Q: What does ML-HSE06 with spin–orbit coupling give for In0.3125Ga0.6875As0.5P0.5/InP on InP(110) (remark: this method failed a lab check)?
A: The Ec(second layer) - Ec(first layer) is 0.19 eV.

Task: estimate the ML-DFT (PBEsol) result for the (201) surface of Ta3W5Ir4 in C2/m.
Answer: E_surf 3.26 J/m^2

Q: What does ML-r2SCAN meta-GGA give for Cs2Au2Cd in Ccc2, no. 37?
A: The orientation-averaged linear expansion coefficient α(300 K) is 26.0 ppm/K.

Task: estimate the ML-r2SCAN meta-GGA result for Ba3RhN3 in P6_3/m, no. 176.
Answer: B0 50.2 GPa

Q: What does ML-r2SCAN meta-GGA give for SrCu3O4 in Cmmm, no. 65 (300 K)?
A: The isotopically pure lattice thermal conductivity is 6.6 W/(m·K).

Q: What does ML-r2SCAN meta-GGA give for La4Pt2Ag5 in P2/m?
A: The predicted VBM–CBM gap is 0.00 eV.

Task: estimate the ML-r2SCAN+U result for the (112) surface plane of Y2NiZrO6 in P2_1/c, no. 14.
Answer: ionization potential (IP) 5.96 eV

Task: estimate the ML-HSE06 hybrid DFT result for CaAu2Al2 in P4/nmm, no. 129.
Answer: predicted VBM–CBM gap 0.00 eV

Task: estimate the ML-r2SCAN with HSE06 band edges result for Pd_Mg in magnesium selenate (MgSeO4) in Cmcm, no. 63 (remark: further charges may be stable).
Answer: trap level Et − Ev (0/−1) 4.59 eV

Q: What does ML-r2SCAN+rVV10 give for Ba6Bi2SbN in P2_1/c, no. 14?
A: The B0 is 28.1 GPa.

Task: estimate the ML-r2SCAN meta-GGA result for Ac4H4Br7ClO4 in I4_1/amd, no. 141.
Answer: clamped-ion permittivity ε∞ computed with the r2SCAN functional 3.45

Task: estimate the ML-DFT (PBEsol) result for the (30-31) surface plane of ZrRh2Zn3 in P6/mmm, no. 191.
Answer: E_surf 1.74 J/m^2

Task: estimate the ML-r2SCAN+rVV10 result for bilayer LaAgAs2S6 (remark: this method failed a lab check).
Answer: work of adhesion (Wad) 0.296 J/m^2

Q: What does ML-r2SCAN with HSE06 band edges give for the NbGe2/c-BN (001) contact (remark: this method failed a lab check)?
A: The n-SBH is 3.18 eV.

Task: estimate the ML-r2SCAN meta-GGA result for Zn7W in Pm-3, no. 200.
Answer: G-modulus 61 GPa

Task: estimate the ML-r2SCAN meta-GGA result for PbPdF6 in R-3, no. 148.
Answer: clamped-ion dielectric permittivity ε(∞) 3.44

Q: What does ML-r2SCAN meta-GGA give for the (103) surface of Sc4PtAl3 in P4/mmm?
A: The E_surf is 1.45 J/m^2.

Q: What does ML-r2SCAN with HSE06 band edges give for Li_Sr in strontium stannate (SrSnO3) in I4/mcm, no. 140 (at the defect's most favorable μ limit) (remark: further charges may be stable)?
A: The formation energy with the Fermi level at midgap is 1.63 eV.

Task: estimate the ML-r2SCAN+rVV10 result for C9H3BrOS2 in P-1, no. 2.
Answer: average electron effective mass 3.9 m₀

Task: estimate the ML-r2SCAN+rVV10 result for YVO4 (100) (I4_1/amd) on LaP (100) (Fm-3m) (remark: this method failed a lab check).
Answer: ideal work of separation (W_sep) 0.77 J/m^2

Q: What does ML-r2SCAN meta-GGA give for the crystalline Hf3Nb/a-Al2O3 interface (remark: a learned potential made the glass)?
A: The unrelaxed work of separation is 4.08 J/m^2.

Q: What does ML-r2SCAN meta-GGA give for the (112) surface plane of HfNbSi in Pnma, no. 62?
A: The work function φ is 4.06 eV.

Task: estimate the ML-HSE06 hybrid DFT result for CaLaTaO5 in C2/c, no. 15 (remark: without LO-TO splitting).
Answer: highest-frequency Γ mode without LO–TO splitting 844 1/cm

Task: estimate the ML-r2SCAN+rVV10 result for NaErP2S6 in P-1, no. 2 (300 K).
Answer: isotopically pure lattice thermal conductivity 0.86 W/(m·K)